Surrogate-model predictions

[ML-r2SCAN+rVV10] Fm-3m Ni(100) on Pm-3n Mo3Ga(100): interfacial work of separation = 5.1 J/m²
[ML-r2SCAN+rVV10] R-3c LaCuO3(01-12)/Pm-3m VIr3(100) stack: interfacial work of separation = 5.8 J/m²
[ML-r2SCAN+rVV10] P42/mnm RuO2(110)/Fm-3m GeTe(110) stack (remark: this method failed a lab check: work of separation): interfacial work of separation = 1.2 J/m²
[ML-r2SCAN+rVV10] F-43m ZnS(111)A/P-3m1 CaCd2P2(0001) stack: interfacial work of separation = 0.5 J/m²
[ML-r2SCAN+rVV10] F-43m ScNiBi(110)/R-3m CuRhO2(10-14) stack: interfacial work of separation = 2.8 J/m²
[ML-r2SCAN+rVV10] Pnma TiB(001) on R-3m KLaS2(0001) (remark: this method failed a lab check: work of separation): interfacial work of separation = 0.4 J/m²
[ML-r2SCAN+rVV10] Fm-3m Co2MnAl(100)/Pa-3 PtP2(100) stack (remark: this method failed a lab check: work of separation): interfacial work of separation = 3.5 J/m²
[ML-r2SCAN+rVV10] R-3m LiPb(11-20)/P-3m1 La2O2Se(0001) stack (remark: this method failed a lab check: work of separation): interfacial work of separation = 0.8 J/m²